| crystal | method | remark | W_sep [J m⁻²] |
|---|---|---|---|
| Cmc21 BaZnF4(110) on F-43m YPtSb(110) | ML-r2SCAN+rVV10 | this method failed a lab check | 1.3 |
| P42/nmc HfO2(001) on I4/mmm Ca2ZnN2(001) | ML-r2SCAN+rVV10 | this method failed a lab check | 1.0 |